The numbers that follow are not calculations or measurements: all are machine-learned estimates of what the specified method would give. Some random noise has been added.

At the ML-hybrid DFT (HSE06) level, the total vacancy-dopant binding energy for a monovacancy with one B and two Be substituted in its first shell in α-germanium (remark: all defects neutral) is about 1.7 eV.
The table lists the ML-hybrid DFT (HSE06) binding energy of the complex for neutral defects (energy released on pairing) for the N_O-Mnᵢ complex in HfZrO₄ (Pc, monoclinic, an ordered alloy) as 4.01 eV.
Property: relaxed work of separation (cost per unit area of detaching the film, with the impurity on the more favourable face); system: Sn-terminated zirconium tin carbide (0001) coated with lead(001), with F at 1/4 monolayer coverage at the boundary (remark: this method has passed no lab check, and failed one on pairs that react); ML-r2SCAN+rVV10 value: about 1.27 J m-2.
Based on ML-r2SCAN+rVV10, the relaxed separation work (lower of the values for leaving the impurity on the film or on the substrate) for the platinum(111)-on-corundum-type alumina(0001) interface carrying a sheet density of 8.9e14 N atoms per cm² (remark: this method failed a lab check: a work of adhesion's change between two substrates) is estimated at about 0.33 J m-2.
Result for As on Si's site next to Cu on Hf's site in HfSiO4 (I41/amd), ML-hybrid DFT (HSE06) level, binding energy of the complex for neutral defects (energy released on pairing): 5.52 eV.
The ML-hybrid DFT (HSE06) functional places the Eb (> 0 is attractive) for neutral defects for the Pt_i–B_i pair in zinc-blende Si0.5Ge0.5 (ordered alloy structure) at 1.2 eV.
We consider the Ru_i–Br_C pair in 3C-carborundum, for which the ML-hybrid DFT (HSE06) pairing energy for neutral pair from neutral constituents (positive = bound) is 1.4 eV.
The ML-hybrid DFT (HSE06) complex binding energy (positive = bound) for neutral pair from neutral constituents for Cd on Si's site next to Sn on Si's site in zinc-blende SiGe (F-43m, an ordered alloy) is 0.3 eV.
The relaxed work of separation (cost per unit area of detaching the film, with the impurity on the more favourable face) for the gallium(010)/tungsten disilicide (101) junction incorporating 6.2 atoms of O per square nanometre (remark: not checked against measurements), according to ML-DFT (r2SCAN), is 1.29 J m-2.
With the ML-hybrid DFT (HSE06) functional, the trapping energy (energy released when the neutral cluster binds one more neutral interstitial) for one O atom in an interstitial position attached to the BiV cluster in diamond cubic Si works out to 1.92 eV.
For reference, the ML-hybrid DFT (HSE06) pairing energy for neutral pair from neutral constituents (energy released on pairing) for a substitutional Fe atom neighboring a substitutional Ti atom (Fe_Si–Ti_Si) in Si is 1.53 eV.
With exchange and correlation described by ML-DFT (r2SCAN), the segregation energy per dopant atom for an interstitial Au atom at the plane of contact between nickel arsenide and germanium(001) (remark: an idealized interface) is about -2.3 eV.
For scandium diboride (10-11) coated with molybdenum(110), with 1.2e15 atoms/cm² of N at the boundary (remark: this method has passed no lab check, and failed one on pairs that react), the interfacial work of separation at the ML-r2SCAN+rVV10 level of theory is 4.00 J m-2.
ML-hybrid DFT (HSE06) | the Co–Mn complex (Co$_{i}$–Mn$_{i}$) in cubic ZnS | binding energy (positive if they attract) (between neutral defects) | 1.2 eV
For the interfacial segregation energy (energy at the preferred interface site, taking the semiconductor interior as zero) of In on the Si sublattice where tungsten disilicide meets SiGe(001) (remark: an idealized interface), ML-DFT (r2SCAN) yields -1.2 eV.
Based on ML-DFT (r2SCAN), the work of adhesion (energy per area to part the interface into relaxed surfaces, leaving the impurity where the energy is lower) for chromium(110) on baddeleyite-type zirconia(111) with 4.0 atoms of N per square nanometre between them (remark: not checked against measurements) is estimated at 1.20 J m-2.
ML-DFT (r2SCAN) predicts the interfacial segregation energy for S occupying one Si site sitting between the gold film and the SiGe(001) surface (remark: an idealized interface) to be about -2.0 eV.
The ML-hybrid DFT (HSE06) functional places the binding energy (positive if they attract) (between neutral defects) for a complex of a W interstitial defect and a substitutional vanadium impurity in diamond cubic silicon (Fd3̄m) at about 1.82 eV.
